Learned estimates of DFT results for real and hypothetical materials

Within ML-r²SCAN+rVV10 with HSE06 band edges, the tetragonal CuGaTe2(110)/hexagonal InGaO3(0001) heterojunction, lattice match 2 is found to have a conduction offset (film less substrate) of 0.99 eV.

Within ML-r²SCAN+U, SrCo4InO7 [P1] is found to have a net moment of 0.001 μB/atom.